Machine-learning estimates, not calculations

At the ML-predicted r2SCAN+rVV10 level, P-3m1 CaZn2P2(0001) on P42/mmc PtS(100) shows a work of separation of 1.5 J/m².